A machine-learned model estimated all of the following values to approximate the stated functional; they are not calculations or measurements. Some random noise has been added.

The estimated r2SCAN work of separation after relaxation for Os(0001) on W-ended tungsten carbide-type WC(0001) with F at 12.5 atoms per nm² where the two meet (remark: not checked against measurements) is about 0.31 J/m².
If you need the impurity-modified work of separation for Mo(110) in contact with C-ended ζ-Fe2N-type W2C(110) across an interface containing a sheet density of 3.8e14 H atoms per cm² (remark: not checked against measurements), estimated r2SCAN gives 3.3 J/m2.
Our estimated r2SCAN+rVV10 estimate of the work of separation (relaxed, with the impurity staying on whichever surface gives the lower energy) for the Pb(001)/TaN-ended TaN(11-21) (ε-TaN structure) interface with 13.3 atoms/nm² of C (remark: this method has passed no lab check, and failed one on pairs that react) is about 0.7 J/m2.
The estimated r2SCAN+rVV10 value of the relaxed interfacial work of separation for an overlayer of TiN(001) on polar orthorhombic hafnia-type HfO2(100) with 1/4 ML of C at the buried interface (remark: this method failed a lab check: a work of adhesion's change between two substrates) is 1.6 J/m².
The table lists the estimated r2SCAN relaxed adhesion energy (work per area to split the interface, minimized over which surface keeps the impurity) for Cr(110) deposited over 0.56 ML of B on rhombohedral oxyfluoride-type YOF(0001) (remark: not checked against measurements) as 0.2 J/m².
The table lists the estimated r2SCAN relaxed work of separation for an overlayer of Sn(100) on HfN(001) (rock salt structure) with an amount of Cl equivalent to 0.58 ML at the buried interface (remark: not checked against measurements) as about 0.20 J/m2.
Estimated r2SCAN | a layer of TiN(001) on a substrate of α-MoB-type WB(112) with an amount of O equivalent to 1/4 ML sandwiched between them (remark: not checked against measurements) | relaxed separation work (lower of the values for leaving the impurity on the film or on the substrate) | 0.6 J/m2
For CoSi2(111) (fluorite structure) covered first with 1.1e15 atoms/cm² of N and then with NiAl(110) (remark: this method has passed no lab check, and failed one on pairs that react), the work of separation after relaxation at the estimated r2SCAN+rVV10 level of theory is 2.9 J/m².
The value we adopt for the estimated r2SCAN work of adhesion (energy per area to part the interface into relaxed surfaces, leaving the impurity where the energy is lower) of CrB-type TaB(111) coated with RuAl(110), with 6.9e14 atoms/cm² of B at the boundary (remark: not checked against measurements) is 4.22 J/m2.
The estimated r2SCAN+rVV10 functional places the relaxed adhesion energy (work per area to split the interface, minimized over which surface keeps the impurity) for the Pt3Sn(111)/rock salt-type TiC(001) junction incorporating a sheet density of 2.1e14 S atoms per cm² (remark: this method has passed no lab check, and failed one on pairs that react) at 1.7 J/m2.
Method: estimated r2SCAN; property: work of separation; structure: the RuAl(110)/α-MoB-type WB(112) junction incorporating 7.8 atoms/nm² of N (remark: not checked against measurements); value: 2.5 J/m2.
Within estimated r2SCAN+rVV10, the work of adhesion (energy per area to part the interface into relaxed surfaces, leaving the impurity where the energy is lower) for the Cu(111)/anti-CdI2-type Nb2C(01-11) junction incorporating an amount of Mn equivalent to 0.42 ML (remark: this method has passed no lab check, and failed one on pairs that react) comes to 4.0 J/m2.
With exchange and correlation described by estimated r2SCAN+rVV10, the relaxed separation energy per unit area for the interface between Cr(110) and Co2Si-type Ni2Si(100) containing 3.9e14 P atoms per square centimetre (remark: this method has passed no lab check, and failed one on pairs that react) is about 3.0 J/m2.
With the estimated r2SCAN+rVV10 functional, the relaxed work of separation (impurity left on the energetically preferred surface) for the In(101)-on-FeB-type TiSi(210) interface carrying N at 6.9 atoms per nm² (remark: this method has passed no lab check, and failed one on pairs that react) works out to 1.2 J/m².
Estimated r2SCAN+rVV10 predicts the work of separation (relaxed, with the impurity staying on whichever surface gives the lower energy) for a layer of In(101) on a substrate of rock salt-type ZrC(110) with C at a coverage of 2/3 ML sandwiched between them (remark: this method has passed no lab check, and failed one on pairs that react) to be 0.53 J/m2.
For the separation energy per unit area (after relaxation, impurity kept on the side that minimizes the energy) of Cr(110) bonded to WB(112) (α-MoB structure) with F at a coverage of 1/3 ML in between (remark: not checked against measurements), estimated r2SCAN yields 1.86 J/m².
